Estimates for ideal, clean interfaces

rock-salt LiF(100) covered by cubic ScAuSn(100) / surrogate r2SCAN+rVV10 / work of interfacial separation 0.32 J/m²
Fm-3m Pt(110) on P21/c MoO2(100) / surrogate r2SCAN+rVV10 / work of interfacial separation 2.17 J/m²
C49 ZrSi2(021) covered by cubic LaH2(110) / surrogate r2SCAN+rVV10 / work of interfacial separation 1.6 J/m²
V-terminated A15-type V3Si(001)/AgMg(110) interface / surrogate r2SCAN+rVV10 (remark: this method has passed no lab check, and failed one on pairs that react) / work of separation (WoS) 2.42 J/m²
R3m ZrCl2(0001) on F-43m InP(100) / surrogate r2SCAN+rVV10 / work of interfacial separation 0.25 J/m²
hexagonal YCu5(11-21) covered by orthorhombic SrSn(111) / surrogate r2SCAN+rVV10 / work of interfacial separation 1.71 J/m²
cubic FeSi(100) covered by β′-TaRu(110) / surrogate r2SCAN+rVV10 (remark: this method failed a lab check: work of separation) / work of interfacial separation 4.92 J/m²
Fm-3m ScS(100) on I4/mmm MoSi2(001) / surrogate r2SCAN+rVV10 / work of interfacial separation 1.96 J/m²
α-Mg3Sb2(01-11) covered by tetragonal TiAl(110) / surrogate r2SCAN+rVV10 (remark: this method failed a lab check: work of separation) / work of interfacial separation 1.32 J/m²
Ti(0001) on W2B(101) (CuAl2 structure) / surrogate r2SCAN+rVV10 (remark: this method has passed no lab check, and failed one on pairs that react) / work of separation (WoS) 5.79 J/m²
tetragonal AgGaS2(103) covered by α2-Ti3Al(20-21) / surrogate r2SCAN+rVV10 (remark: this method failed a lab check: work of separation) / work of interfacial separation 2.8 J/m²
orthorhombic NdGaO3(001) covered by orthorhombic SrSnO3(001) / surrogate r2SCAN+rVV10 / work of interfacial separation 3.09 J/m²
tetragonal Mo2B(001) covered by hexagonal HfB2(11-20) / surrogate r2SCAN+rVV10 / work of interfacial separation 4.92 J/m²
cubic RuSi(110) covered by hexagonal CdS(11-20) / surrogate r2SCAN+rVV10 / work of interfacial separation 1.42 J/m²
trigonal Ge2Sb2Te5(0001) covered by C40 NbGe2(0001) / surrogate r2SCAN+rVV10 (remark: this method failed a lab check: work of separation) / work of interfacial separation 1.07 J/m²
orthorhombic HfTe5(010) covered by cubic Mo3Ga(111) / surrogate r2SCAN+rVV10 / work of interfacial separation 1.9 J/m²